Rough figures, taken from calculations and perturbed at random.

When BP(001) covered by ScNiSi (remark: this method failed its lab check) is treated with approximate r2SCAN with HSE06 band edges, the electron barrier is about 1.3 eV.
Using approximate HSE06 hybrid DFT, we find that the transition level below conduction band (+5/+3) for C on O's site next to interstitial H in HfZrO4 (Pc, an ordered alloy) is about 3.3 eV.
Approximate HSE06 hybrid DFT predicts the binding energy (positive if they attract) (Al_Si(-1) + Co_i(+1) → Al_Si–Co_i(0)) for the Al(Si)–Co(i) complex in diamond cubic Si to be 0.70 eV.
Based on approximate r2SCAN meta-GGA, the lowest energy found relative to the nearest pair (charge +1, 4.56 Å apart) for F on O's site next to S on O's site in wurtzite ZnO (P63mc) is estimated at 0.0 eV.
Approximate r2SCAN+rVV10 with HSE06 band edges hole barrier from the lower sheet into the upper for CF on SnSe2 (remark: this method failed a lab check: barrier for holes): about 2.30 eV.
With the approximate r2SCAN+rVV10 functional, the work of separation for Cd(0001) on Ti-ended Ti2GaC(0001) (211 MAX structure) works out to about 2.86 J/m².
Q: What is the approximate r2SCAN+rVV10 work of separation for a Mg(10-10)/CuAl(10-1) junction? A: about 1.88 J/m².
Evaluating the migration barrier (in all three dimensions) for O-vacancy-assisted migration of O-site S in MgO (Fm-3m, No. 225, rock-salt, 2+ charge state) with approximate HSE06 hybrid DFT gives 2.43 eV.
According to approximate r2SCAN meta-GGA, the upper bound on the migration barrier (in all three dimensions) for H(i) migration in Ru (P63/mmc, No. 194, hcp) equals 1.0 eV.
Our approximate HSE06 hybrid DFT estimate of the top of the highest hop in which the guest moves for Zn-vacancy-assisted migration of Zn-site Cd in ZnSe (F-43m, No. 216, zinc-blende, 2- charge state) is 1.60 eV.
The table lists the approximate r2SCAN meta-GGA migration barrier (along [0 0 1]) for N-vacancy-assisted migration of N-site As in Si2N2O (Cmc21, No. 36, orthorhombic, 1+ charge state) (remark: The program warned of excitonic_instability at the lowest form or on the highest hop, so an electronic state may not be the lowest; At the highest saddle the closed shell isn't the lowest electronic state) as about 4.23 eV.
